Approximate values: calculated results with some random noise added.

The approximate PBE0 number for the transition level above valence band (+1/0) of a substitutional S impurity at the N site next to a substitutional Si impurity at the B site in cubic boron nitride is 4.69 eV.
The approximate PBE0 result for the binding energy (positive if they attract) (Ge_La(+1) + v_La(0) → Ge_La–v_La(+1)) of a substitutional Ge impurity at the La site next to a missing La atom in hexagonal lanthanum sesquioxide (remark: the host may rearrange around Ge_La–v_La(+1); Ge_La–v_La can rearrange into a lower defect; the host may rearrange around v_La(0)) is 0.4 eV.
Estimated binding energy (positive if they attract) (Fermi level at mid-gap) for a substitutional N impurity at the O site next to a substitutional P impurity at the Si site in ZrSiO4 (zirconium(IV) silicate) (I4_1/amd) (approximate HSE06): 0.86 eV.
With exchange and correlation described by approximate HSE06, the binding energy (positive if they attract) (Si_Ga(+1) + Zn_Ga(-1) → Si_Ga–Zn_Ga(0)) for a substitutional Si impurity at the Ga site next to a substitutional Zn impurity at the Ga site in beta-gallium sesquioxide is 0.3 eV.
For a system consisting of the Se-doped a-Ti0.50(Si,Ge)0.50/Si0.5Ge0.5 contact (wide-cell sample 7, dopant on Ge site 7 in plane 3, with 2 Ge and 2 Si neighbors), the approximate r²SCAN (VASP, relaxed) shift of the electron barrier is about -0.29 eV.
What does approximate r²SCAN+rVV10 with HSE06 band edges give for the electron barrier from the lower sheet into the upper of a WSeTe/WSSe heterobilayer? 0.0 eV.
Approximate HSE06 with spin–orbit coupling puts the electron barrier from the first layer into the second for the junction between Al0.5625Ga0.4375As0.6875Sb0.3125 and In0.8125Ga0.1875P, pseudomorphic on InP(001) at about -0.76 eV.
Approximate r²SCAN with hybrid band edges | amorphous Si0.9Sc0.1O1.95 on 4H-SiC (remark: a learned potential made the glass; this method failed a lab check: barrier for electrons) | electron barrier | about 2.78 eV
The entry for InP/In0.875Ga0.125As0.375P0.625 on InP(110) records the approximate HSE06 with spin–orbit coupling electron barrier from the first layer into the second as about -0.1 eV.
For the energy relative to the main interface site (in place of In, in the interior of In0.5Ga0.5As) for Zn_Al, Zn_Ga or Zn_In at the In0.5Al0.5As/In0.5Ga0.5As(001) interface (1.44×10¹⁴ atoms/cm²), the approximate r2SCAN value is about 0.0 eV.
For diffusion of the Cu_{Co}-v_{Co} complex in hcp cobalt metal, we find the approximate r2SCAN top of the highest hop in which the guest moves to be 0.78 eV.
If you need the upper bound on the migration barrier (within the (0 1 0) plane) for interstitial Ta diffusion in ordered ferroelectric hafnium zirconate (doubly positive, unpaired electrons: 1), approximate r2SCAN gives about 2.25 eV.
